Rough figures, taken from calculations and perturbed at random

1. wurtzite gallium mononitride in No. 186, Al–vacancy defect pair (AlGa–VGa): approximate DFT-HSE06 binding energy Eb (neutral defects, positive if bound) -0.04 eV
2. diamond-cubic germanium in No. 227, Sn–H defect pair (Sn_Ge–Hᵢ): approximate DFT-HSE06 binding energy Eb (Sn_Ge⁰ + Hᵢ⁺ ⇌ (Sn_Ge–Hᵢ)⁺, positive if bound) -0.17 eV